Approximate values: calculated results with some random noise added.

For a system consisting of a H$_{i}$-S$_{O}$ pair in m-HfO$_2$ (remark: a level of S_O–H_i may be missing), the approximate HSE06 hybrid DFT metastable transition level below conduction band (+2/+1) is about 4.7 eV.
In approximate r2SCAN+rVV10, the work of separation associated with Fd-3m Lu2Sn2O7(110) on Cc Cu2GeS3(010) is 0.71 J/m².
Density functional theory with approximate HSE06 hybrid DFT puts the binding energy (positive if they attract) (between neutral defects) for a N$_{Se}$-Li$_{Zn}$ pair in zinc-blende ZnSe at -0.7 eV.
In the approximate r2SCAN meta-GGA description of Li in Pd at 800 K, the free energy of segregation to grain boundaries is about -0.25 eV.
In approximate r2SCAN meta-GGA, the top of the highest hop in which the guest moves associated with Zr migration by the vacancy mechanism in SnO2 (P42/mnm, rutile, on Sn's site, paired with a vacancy of Sn, charge -4) is 3.67 eV.
